Machine-learning estimates, not calculations

Compound & Theory & Remark & Work of separation [J/m²] \\
\hline
Fd-3m MgCu2(110) on Fm-3m NaCl(110) & ML-r2SCAN+rVV10 & this method failed a lab check: work of separation & 0.62 \\
antiperovskite Ti$_3$InN (100) deposited on rhombohedral Pt$_3$Te$_4$ (0001) & ML-r2SCAN+rVV10 & - & 1.72 \\
WC-type ZrTe (10$\bar{1}$1) deposited on cubic PbS (110) & ML-r2SCAN+rVV10 & this method failed a lab check: work of separation & 1.56 \\
cubic MgAu (100) deposited on α-Pt$_2$Si (112) & ML-r2SCAN+rVV10 & - & 3 \\
rhombohedral CuRhO$_2$ (10$\bar{1}$1) deposited on tetragonal MgF$_2$ (100) & ML-r2SCAN+rVV10 & - & 1.08 \\
hexagonal PbI$_2$ (0001) deposited on cubic Rb$_2$PbCl$_6$ (111) & ML-r2SCAN+rVV10 & - & 0.16 \\
cubic Mo$_3$Si (100) deposited on orthorhombic W$_2$C (111) & ML-r2SCAN+rVV10 & - & 5.01 \\
cubic TiIr$_3$ (110) deposited on CsCl-type TlCl (110) & ML-r2SCAN+rVV10 & this method failed a lab check: work of separation & 1.69 \\
orthorhombic NiSi (001) deposited on scheelite-type HfGeO$_4$ (001) & ML-r2SCAN+rVV10 & this method failed a lab check: work of separation & 1.33 \\
hexagonal LiPd (0001) deposited on AlB2-type YSi$_2$ (10$\bar{1}$0) & ML-r2SCAN+rVV10 & - & 2.7 \\
monoclinic Al$_2$O$_3$ (100) deposited on hexagonal CuScO$_2$ (11$\bar{2}$0) & ML-r2SCAN+rVV10 & - & 1.09 \\
cubic HfRu (100) deposited on cubic ZrB$_{12}$ (100) & ML-r2SCAN+rVV10 & - & 4.82 \\
α-Ti$_3$SiC$_2$ (0001) deposited on hexagonal Sc$_5$Ge$_3$ (0001) & ML-r2SCAN+rVV10 & - & 3.43 \\
orthorhombic V$_3$B$_4$ (001) deposited on tetragonal MgF$_2$ (100) & ML-r2SCAN+rVV10 & this method failed a lab check: work of separation & 1.06 \\
rutile IrO$_2$ (100) deposited on orthorhombic FeAl$_6$ (100) & ML-r2SCAN+rVV10 & - & 4.66 \\
orthorhombic LaRh (010) deposited on cubic RhSi (110) & ML-r2SCAN+rVV10 & - & 2.49 \\
AlB2-type YbSi$_2$ (10$\bar{1}$1) deposited on cubic Pd$_3$Sn (111) & ML-r2SCAN+rVV10 & - & 2.31 \\
Ga (010)/ZrO$_2$ ($\bar{1}$11) (baddeleyite type) & ML-r2SCAN+rVV10 & this method failed a lab check: a work of adhesion's change between two substrates & 0.88 \\
R-3m NaRhO2(10-14) on P213 FeSi(100) & ML-r2SCAN+rVV10 & - & 2.76 \\
cubic ZrIr$_3$ (100) deposited on orthorhombic Ru$_4$Si$_3$ (001) & ML-r2SCAN+rVV10 & - & 4.65 \\
hexagonal NbN (10$\bar{1}$0) deposited on orthorhombic CaTi$_2$O$_4$ (010) & ML-r2SCAN+rVV10 & - & 2.36 \\
C2/m NbTe2(20-1) on I4/mmm HfH2(101) & ML-r2SCAN+rVV10 & - & 0.93 \\
rhombohedral LiRhO$_2$ (0001) deposited on orthorhombic LaGaO$_3$ (110) & ML-r2SCAN+rVV10 & - & 1.31 \\
Fm-3m NbC(100) on P63/mmc Ti2AlN(10-10) & ML-r2SCAN+rVV10 & - & 1.72 \\